Estimates, from a fitted model

Columns: ML-estimated melting point [kelvin]; ML-estimated room-temperature thermal conductivity [W/m·K]; ML-estimated bulk modulus K [GPa]
AgO2 (silver oxide) = 880 14 79
SeF6 = 150 1.5 6.9
NOReS = 1000 10 61
Sb2SeO7 (P-1, No. 2) = 1100 4.1 48.3
AlP2 = 1400 8 84
PCl5 = 250 1.2 7.5
Cs3TmS3 = 1200 0.66 21.1
CuSAlN = 1500 7.6 115
Na17Ga3SeO16 = 1200 2.1 55
Ce-In compound Ce3In5 = 1500 4.6 60
GdAlSeF4 = 1400 2.2 71
Hf4IN5 = 2500 7.0 150
Sr3B2N4 = 1600 3.3 72
VGePd = 1400 4.1 151
CoRh2 = 1800 90 235
Rb2SeI6 (Fm-3m) = 700 0.46 13.9